Surrogate-model predictions

| Formula | Space group | Case | Method | Remark | Result |
|---|---|---|---|---|---|
| polar orthorhombic HfO$_{2}$ | Pca2$_{1}$, orthorhombic | nearest-neighbor Ti$_\text{Hf}$–Ta$_\text{Hf}$ pair | ML-predicted hybrid DFT (HSE06) | shallow levels aren't counted | charge-state transition level (2−/3−) referenced to the VBM 5.43 eV |
| rock-salt MgO | - | nearest-neighbor Sn$_\text{Mg}$–N$_\text{O}$ pair | ML-predicted hybrid DFT (HSE06) | shallow levels aren't counted | charge-state transition level (2+/1+) referenced to the VBM 0.72 eV |
| 4H-SiC | P6$_{3}$mc, hexagonal | nearest-neighbor Sc$_\text{Si}$–O$_\text{C}$ pair | surrogate hybrid DFT (HSE06) | shallow levels aren't counted | charge-state transition level (1+/0) referenced to the VBM 2.52 eV |
| wurtzite AlN | P6$_{3}$mc, hexagonal | nearest-neighbor v$_\text{Al}$–Fe$_\text{Al}$ pair | ML-hybrid DFT (HSE06) | shallow levels aren't counted | charge-state transition level (2−/3−) referenced to the VBM 2.89 eV |
| monoclinic ZrO$_{2}$ | P2$_{1}$/c, monoclinic | nearest-neighbor F$_\text{i}$–Zn$_\text{Zr}$ pair | ML-estimated hybrid DFT (HSE06) | shallow levels aren't counted | charge-state transition level (1−/3−) referenced to the VBM 2.01 eV |
| wurtzite GaN | P6$_{3}$mc, hexagonal | nearest-neighbor v$_\text{Ga}$–Lu$_\text{Ga}$ pair | ML-hybrid DFT (HSE06) | shallow levels aren't counted | charge-state transition level (1+/0) referenced to the VBM 0.61 eV |
| zinc-blende SiGe | - | nearest-neighbor Fe$_\text{Si}$–Cr$_\text{Si}$ pair, ordered alloy structure | ML-estimated hybrid DFT (HSE06) | shallow levels aren't counted | charge-state transition level (1+/0) referenced to the VBM 0.1 eV |
| A-La$_{2}$O$_{3}$ | - | nearest-neighbor v$_\text{O}$–Zn$_\text{La}$ pair | ML-estimated hybrid DFT (HSE06) | shallow levels aren't counted | charge-state transition level (1−/2−) referenced to the VBM 4.81 eV |
| corundum (Al$_{2}$O$_{3}$) | - | nearest-neighbor P$_\text{Al}$–N$_\text{O}$ pair | ML-hybrid DFT (HSE06) | shallow levels aren't counted | charge-state transition level (3−/5−) referenced to the VBM 7.89 eV |
| Si$_{2}$N$_{2}$O | Cmc2$_{1}$, orthorhombic | defect pair of vanadium in an interstitial position and Mo incorporated on the Si sublattice | ML-estimated hybrid DFT (HSE06) | shallow levels aren't counted | charge-state transition level (3+/2+) referenced to the VBM 1.04 eV |